Source of all values: a machine-learned model estimating the named method's output, not calculations or measurements. Some random noise has been added.

For reference, the estimated r2SCAN solute segregation energy (energy with the dopant at its preferred interface site less that with it in the semiconductor) for the B_Ge substitutional defect at an interface site in the ZrSi/Ge(111) stack (remark: an idealized interface) is -0.5 eV.
Result for one Au atom in an interstitial position at the interface of NiGe on SiGe(110) (remark: an idealized interface), estimated r2SCAN level, energy of segregation (dopant at the optimal interface site minus dopant in the semiconductor): about -2.65 eV.
For the Mn_i defect in the interfacial region of LaSn3 (relaxed from COD 5910073)/Si(110) (remark: an idealized interface), we find the estimated r2SCAN segregation energy (minimum dopant energy over interface sites minus its energy within the semiconductor) to be -1.71 eV.
The estimated r2SCAN bulk-to-interface segregation energy for the Ta_i defect at the LaGe/Si(001) interface (remark: an idealized interface) is -1.8 eV.
System: an interstitial Li atom at the interface between WGe2 and Si(110) (remark: an idealized interface); functional: estimated r2SCAN; best-site segregation energy: about -0.70 eV.
As for a substitutional Sb atom at the interface that Si(110) forms with HfN (remark: an idealized interface), the best-site segregation energy with estimated r2SCAN comes out at about -1.6 eV.
Method: estimated r2SCAN; property: dopant segregation energy (best interface site relative to the semiconductor interior, negative if the interface is preferred); structure: Au on Si(001) with Cr at an interstitial site at the interface (remark: an idealized interface); value: -0.38 eV.
In estimated r2SCAN, the segregation energy (dopant energy at the best interface site minus that inside the semiconductor) associated with the Zr2Si/SiGe(110) interface with a single Cr interstitial (remark: an idealized interface) is -1.7 eV.
In this work, the segregation energy (negative when the best interface site is more stable than a site inside the semiconductor) for In substituting for Si at the interface of Si(111) with an overlayer of Zr (remark: an idealized interface) at the estimated r2SCAN level is -1.06 eV.
